Rough figures, taken from calculations and perturbed at random

approximate r2SCAN run on La2O3, 0 state of the He interstitial, hexagonal (remark: The lowest form's or the saddle's largest moves, in the smaller cell and then in HSE06, add up to over 0.8 Å, so HSE06's value is less sure) finished: rate-limiting migration barrier (within the (0 0 1) plane) = 1.32 eV
approximate HSE06 run on monoclinic ZrO2, Mg substituting for Zr beside F at an O site finished: complex binding energy for total charge -1 = 0.92 eV
approximate HSE06 run on MgO (Fm-3m), Al_Mg substitutional defect and the B_Mg substitutional defect side by side (remark: Al_Mg–B_Mg can rearrange into a lower defect) finished: binding energy (attraction positive) for Al_Mg(+1) + B_Mg(+1) → Al_Mg–B_Mg(+2) = 0.12 eV
approximate HSE06 run on zinc-blende SiGe, single Sn atom replacing Ge adjacent to C substituting for Si, an ordered alloy (remark: C_Si–Sn_Ge(0) can rearrange into a lower defect; C_Si(0) can rearrange into a lower defect; Sn_Ge(0) can rearrange into a lower defect) finished: binding energy (positive if they attract) (Fermi level at mid-gap) = 0.38 eV
approximate HSE06 run on ZnO, diffusing Br interstitials in the +1 charge state, wurtzite (remark: In r2SCAN a form with the displaced host atom further from the guest, or the host further rearranged, lies up to 0.2 eV below the lowest compact form) finished: migration barrier (within the (0 0 1) plane) = 0.66 eV
approximate HSE06 run on monoclinic HfO2 (P21/c), S on O's site next to W on Hf's site (remark: some electrons of S_O–W_Hf(-3) may be the host's own; a level of S_O–W_Hf may be missing) finished: thermodynamic -1/-3 level above the valence band = 5.26 eV
approximate HSE06 run on BN (F-43m), boron vacancy beside silicon replacing a boron atom finished: binding energy of the complex formed via Si_B(+1) + v_B(-1) → Si_B–v_B(0) = 1.3 eV
approximate HSE06 run on β-Ga2O3 (C2/m), substitutional beryllium on the gallium sublattice paired with a Ti_Ga substitution (remark: the host may rearrange around Be_Ga–Ti_Ga(+2)) finished: binding energy at E_F = the host's own trapped hole's level = -0.29 eV
approximate HSE06 run on rutile (TiO2), F_O-V_Ti pair (remark: sensitive to the host's soft mode; F_O–v_Ti can rearrange into a lower defect) finished: binding energy (positive if they attract) (Fermi level at the host's own trapped electron's level) = -0.05 eV
approximate HSE06 run on zinc-blende GaP (F-43m), Te substituting for P paired with S occupying one P site at nearest-neighbour distance (remark: the host may rearrange around S_P–Te_P(0)) finished: position of the +2/0 level above the VBM = 2.19 eV
approximate HSE06 run on cubic Y2O3 (Ia-3), Ca on Y's site next to Si on Y's site finished: energy of the +1/0 transition above the valence band top = 1.22 eV
approximate HSE06 run on 2H-AlN, vacancy on the N site beside a C atom occupying a N site finished: complex binding energy, C_N(0) + v_N(+1) → C_N–v_N(+1) = 0.94 eV
approximate r2SCAN run on LiTaO3, +3 state of N_int, rhombohedral finished: long-range migration barrier (within the (0 0 1) plane) = 0.71 eV
approximate HSE06 run on wurtzite GaN, one C atom in place of a host N atom in the first coordination shell of one Ga atom in an interstitial position finished: transition level above valence band (+2/0) = 2.5 eV
approximate HSE06 run on theta-Al2O3, Al vacancy (remark: v_Al(+2) can rearrange into a lower defect; the host may rearrange around v_Al(+2); the host may rearrange around v_Al(+1)) finished: transition level for +2/+1 relative to the VBM = 0.04 eV
approximate HSE06 run on 4H-SiC, Ge_Si-P_Si complex finished: neutral binding energy = -0.64 eV
approximate HSE06 run on silicon, S_Si-Sn_Si complex finished: +1/0 level below the conduction band minimum = -0.14 eV
approximate HSE06 run on hafnon, HfSiO4, B-on-Si substitution directly beside Y on the Hf sublattice finished: charge-neutral pair binding energy = 0.85 eV
approximate HSE06 run on alpha-quartz SiO2 (P3221), missing O atom beside As at a Si site (remark: the host may rearrange around As_Si–v_O(+1)) finished: pair binding energy (As_Si(+1) + v_O(0) → As_Si–v_O(+1)) = 3.1 eV
approximate HSE06 run on zinc-blende CdTe, vacancy left by a missing Cd atom as a nearest neighbour of the Br_Te substitutional defect finished: binding energy (positive if they attract) (Br_Te(+1) + v_Cd(-2) → Br_Te–v_Cd(-1)) = 0.87 eV
approximate HSE06 run on wurtzite BeO (P63mc), extra H atom between lattice sites and substitutional Li on the Be site on neighbouring sites finished: binding energy (attraction positive) for Li_Be(0) + H_i(+1) → Li_Be–H_i(+1) = 0.45 eV
approximate r2SCAN run on SnO (P4/nmm), interstitial Ti atoms in charge state +2, tetragonal (remark: r2SCAN's barrier changed by +0.40 eV from the smaller supercell to the larger, so it may not be converged in the cell's size) finished: migration enthalpy (within the (0 0 1) plane) = 2.33 eV
approximate HSE06 run on molybdenite (MoS2) (P63/mmc), Se atom occupying a S site paired with W on the Mo site finished: neutral binding energy = -0.26 eV
approximate r2SCAN run on HfZrO4, Zn interstitial in the 0 charge state, ordered ferroelectric finished: activation energy for migration (along [1 0 0]) = 1.12 eV